Estimates, from a fitted model

Columns: ML-estimated formation enthalpy [eV/atom]; ML-estimated mean atomic volume [Å³/atom]
Th$_3$Pt$_4$ | -1.24, 22.4
U$_{0.5}$Np$_{0.5}$O$_2$ | -3.70, 13.55
U$_{0.59}$Zr$_{0.41}$H$_{1.96}$ | -0.48, 10.25
U$_{1.2}$Ti$_{1.8}$O$_6$ | -3.48, 12.47
PaF$_5$ | -3.88, 15.37
PuFe | -0.11, 17.67
MgSb$_2$Se$_3$Te$_3$Th | -0.82, 28.9
Rb$_3$ThGa$_3$I$_4$Cl$_{12}$ | -1.65, 34.2
Am$_2$Pt$_3$Cl$_{12}$ | -1.36, 25.6
PuAsSO$_7$ | -2.10, 13.97
UAs$_2$O$_6$ (No. 12) | -2.17, 14.85
Pbcm ThTeO5 | -2.45, 13.54
PuB$_{13}$ | -0.31, 8.02
ThNi$_3$ (No. 194) | -0.40, 15.45
Rb2NaPuCl6 | -2.34, 31.0
Rb$_4$Am$_2$PbI$_2$O$_6$ | -2.26, 24.4
Fr$_2$PdF$_6$ | -2.30, 19.84
URbSe$_3$ | -1.44, 30.6
Er$_{12}$NpI$_{18}$ | -1.39, 36.0
Ce$_2$AmNi$_8$Sn$_2$ | -0.51, 16.11
SrUZn$_3$Te$_7$ | -0.85, 30.1